At the ML-r2SCAN+U level, a V(O)[0] center in tetragonal HfO6Sr2Th (I4mm) shows a ΔM_tot per vacancy of -0.001 μ_B. At the ML-r2SCAN meta-GGA level, orthorhombic Ge3V2W4 (Fmmm) shows a ferromagnetic stabilization energy relative to the lowest competing magnetic order of -4 meV per magnetic atom. At the ML-r2SCAN meta-GGA level, La2SbRuW (P21) shows a minimum plasma frequency of 1.59 eV. At the ML-r2SCAN meta-GGA level, trigonal In3Pd4Ti2 (P-3m1) shows a transverse speed of sound of 1.71 km s⁻¹. At the ML-HSEsol level, low-barium disilicate shows a V/N of 15.1 Å3/atom. According to ML-r2SCAN with HSE06 band edges, an O(N) center in monoclinic N3NbSr2 (C2/c) (Δμ at the growth limit of lowest defect ΔH_f) (remark: further charges may be stable) has a defect formation energy ΔH_D,q (q = -1, E_F = E_V) of 3.80 eV. According to ML-r2SCAN with HSE06 band edges, an In(Zn) center in rhombohedral AlAsSZn (R3m) (Δμ at the growth limit of lowest defect ΔH_f) (remark: further charges may be stable) has a defect formation energy ΔH_D,q (q = +1, E_F = E_V) of -0.62 eV. According to ML-r2SCAN+rVV10 shifted to the HSE06 gap, BaSr2S3 (P-3m1) has a limiting efficiency of a 0.5-micrometre-thick solar cell based on the direct absorption spectrum of 0.9 %.